Estimates for ideal, clean interfaces

[ML-predicted r2SCAN+rVV10] tetragonal PrOI(001)/orthorhombic BiInO3(110) stack: work of interfacial separation = 0.2 J m⁻²
[ML-predicted r2SCAN+rVV10] hexagonal Ru(10-10)/triclinic HfZrO4(001) [baddeleyite (001)] stack (remark: this method failed a lab check: work of separation): work of interfacial separation = 1.9 J m⁻²
[ML-predicted r2SCAN+rVV10] cubic AuZn(110)/trigonal Ti3O(0001) stack: work of interfacial separation = 3.8 J m⁻²
[ML-predicted r2SCAN+rVV10] trigonal Ta2N(0001)/tetragonal TaBO4(110) stack (remark: this method failed a lab check: work of separation): work of interfacial separation = 3.2 J m⁻²
[ML-predicted r2SCAN+rVV10] I41/amd Sn(101) on Pm-3m TiRu(110): work of interfacial separation = 2.8 J m⁻²
[ML-predicted r2SCAN+rVV10] cubic Th(111)/cubic Al(111) stack: work of interfacial separation = 2.4 J m⁻²
[ML-predicted r2SCAN+rVV10] I4/mmm WSi2(001) on Im-3m Mo(110): work of interfacial separation = 4.8 J m⁻²
[ML-predicted r2SCAN+rVV10] Ru(0001) deposited on TiB(210) (remark: this method has passed no lab check, and failed one on pairs that react): work of separation (WoS) = 5.7 J m⁻²
[ML-predicted r2SCAN+rVV10] cubic Al(110)/trigonal TiTe2(0001) stack: work of interfacial separation = 0.7 J m⁻²
[ML-predicted r2SCAN+rVV10] Fm-3m ScS(100) on Cmcm HfGe2(010): work of interfacial separation = 2.5 J m⁻²
[ML-predicted r2SCAN+rVV10] Fm-3m Rh(110) on P42/mnm TiO2(110) (remark: this method failed a lab check: work of separation): work of interfacial separation = 1.3 J m⁻²
[ML-predicted r2SCAN+rVV10] tetragonal Zr2Ni(101)/hexagonal SrAgP(10-10) stack (remark: this method failed a lab check: work of separation): work of interfacial separation = 1.9 J m⁻²
[ML-predicted r2SCAN+rVV10] cubic CdTe(111)B/trigonal CaMg2Sb2(0001) stack: work of interfacial separation = 0.8 J m⁻²
[ML-predicted r2SCAN+rVV10] Cmcm ZrSi2(010) on Fd-3m HfMo2(100): work of interfacial separation = 5.3 J m⁻²
[ML-predicted r2SCAN+rVV10] I4/mcm Ta5Si3(101) on P3221 SiO2(10-10) (remark: this method failed a lab check: work of separation): work of interfacial separation = 3.3 J m⁻²
[ML-predicted r2SCAN+rVV10] tetragonal Nb5Se4(110)/orthorhombic SrGa2Te4(010) stack (remark: this method failed a lab check: work of separation): work of interfacial separation = 0.4 J m⁻²
[ML-predicted r2SCAN+rVV10] monoclinic Pd7Se2(10-1)/rhombohedral CaCN2(01-12) stack (remark: this method failed a lab check: work of separation): work of interfacial separation = 0.9 J m⁻²
[ML-predicted r2SCAN+rVV10] cubic ScAl3(111)/cubic GaAs(110) stack (remark: this method failed a lab check: work of separation): work of interfacial separation = 1.4 J m⁻²
[ML-predicted r2SCAN+rVV10] Ti(0001) deposited on WO3(−101) (remark: this method failed a lab check: a work of adhesion's change between two substrates): work of separation (WoS) = 2.6 J m⁻²
[ML-predicted r2SCAN+rVV10] tetragonal IrO2(101)/cubic LaRh2(111) stack: work of interfacial separation = 3.4 J m⁻²
[ML-predicted r2SCAN+rVV10] RuAl(110) deposited on Ta-terminated TaB2(0001) (remark: this method has passed no lab check, and failed one on pairs that react): work of separation (WoS) = 5.3 J m⁻²
[ML-predicted r2SCAN+rVV10] Fm-3m Au(111) on P63/mmc BaAgP(0001) (remark: this method failed a lab check: work of separation): work of interfacial separation = 1 J m⁻²
[ML-predicted r2SCAN+rVV10] rhombohedral PdCoO2(0001)/cubic TiIr3(111) stack: work of interfacial separation = 5.7 J m⁻²
[ML-predicted r2SCAN+rVV10] trigonal Sc2C(0001)/hexagonal Lu(10-11) stack: work of interfacial separation = 2.3 J m⁻²